Calculated results with some random noise added

Task: estimate the approximate HSE06 result for mobile interstitial He in charge state 0 in Al2O3 (C2/m) (θ-phase).
Answer: kinetic barrier to long-range diffusion (along [0 1 0]) 0.82 eV

Q: What does approximate r2SCAN give for Pt migration by the interstitial mechanism in SiC (P63mc) (4H, charge 0)?
A: The migration barrier (within the (0 0 1) plane) is 1.21 eV.